Learned estimates of DFT results for known or invented materials

ML-r2SCAN predicts that GaAlTa2O8 (space group Pnn2) (remark: without LO-TO splitting) has an ω_max(Γ) of 889 cm-1.